Machine-learning estimates (not first-principles results)

ML-r²SCAN+rVV10 with HSE06 band edges run on Fm-3m HfO2(110) on P63mc GaN(11-20), fit 2 finished: hole barrier from HfO₂ into GaN = -1.5 eV
ML-r²SCAN+rVV10 with HSE06 band edges run on TlBiS₂(0001)/InP(111)B finished: hole barrier from TlBiS₂ into InP = -0.1 eV
ML-DFT-HSE06 run on cubic Lu₂O₃, nitrogen on the oxygen site (NO) (remark: further charges may be stable) finished: (−1/0) level relative to the valence band maximum = 2.4 eV
ML-DFT-r2SCAN run on Ru₂As (P6̄2m, no. 189), (202̄1) slab finished: surface formation energy = 1.5 J/m²
ML-DFT-r2SCAN run on crystalline Sc₃Hf/a-HfO₂ gate stack (remark: a learned potential made the glass; this method failed a lab check) finished: effective work function = 3.4 eV
ML-r²SCAN with HSE06's shift run on amorphous Si₀.₈Ba₀.₂OxNy (N/(N+O) = 0.39) (remark: a learned potential made the glass; this method failed a lab check) finished: estimated Tauc bandgap E_g = 5.0 eV
ML-r²SCAN+U run on SbInSnO₆ (P4₂nm, no. 102) (remark: without LO-TO splitting) finished: highest Γ-point phonon frequency = 770 cm^-1
ML-DFT-r2SCAN run on amorphous Co₆₂Hf₈Nb₂₄Si₆ (remark: a learned potential made the glass) finished: volumetric mass density = 9.4 g/cm3
ML-DFT-r2SCAN run on N solute in W at 850 K finished: free energy of grain boundary segregation = -2.8 eV
ML-DFT-r2SCAN run on Y-doped hcp-Co at 650 K finished: free energy of grain boundary segregation = -1.4 eV
ML-r²SCAN+rVV10 with HSE06 band edges run on single-layer WSe₂ on a Ti₃C₂Cl₂ electrode (remark: this method failed a lab check) finished: Schottky barrier to the conduction band = 1.1 eV
ML-DFT-r2SCAN run on GeC₂N₄ (Fd3̄m, no. 227) finished: formation energy = 0.2 eV per atom
ML-DFT-r2SCAN run on SrCuAs₂ (P4/nmm, no. 129) finished: formation energy = -0.7 eV per atom
ML-r²SCAN+U+rVV10 and HSE06 run on CrSiF₆·4H₂O (P2₁/c, no. 14) finished: static relative permittivity = 4.9
ML-r²SCAN+D4 run on Zr3TiMn2Sn2O12 (P-1) finished: formation energy = -2.8 eV per atom
ML-r²SCAN with HSE06's shift run on amorphous W₀.₇₂Si₀.₂₈O₂.₇₂ (remark: a learned potential made the glass; this method failed a lab check) finished: estimated Tauc bandgap E_g = 4.1 eV
ML-DFT-r2SCAN run on W₃SiN₅ (C2/m, no. 12) finished: formation energy = -0.6 eV per atom
ML-DFT (LDA) run on BaHf15C8Ni8 (P1), (010) surface finished: surface formation energy = 1.6 J/m²
ML-DFT-r2SCAN run on amorphous Y₀.₈Ba₀.₂O₁.₄ (remark: a learned potential made the glass) finished: total dielectric constant (electronic + ionic) = 17
ML-DFT-r2SCAN run on YTa₇O₁₉ (P6̄c2, no. 188) finished: m_e* = 3 m0
ML-r²SCAN+rVV10 run on C₁₇H₁₃NO (P31m, no. 157) finished: m_e* = 5 m0
ML-DFT-r2SCAN run on KNaMgScCuF10 (P312) finished: effective hole mass = 48 m0
ML-r²SCAN with HSE06 band edges run on Mo₂O₄(P₂O₇) (Pnma, no. 62), tin on the molybdenum site (SnMo), under the most favorable growth conditions for the defect (remark: further charges may be stable) finished: formation energy with the Fermi level at midgap = 3.9 eV
ML-DFT-HSE06 run on Zn₄TeSe₃ (R3m, no. 160), nitrogen on the tellurium site (NTe) (remark: further charges may be stable) finished: (−1/0) level relative to the valence band maximum = 0.1 eV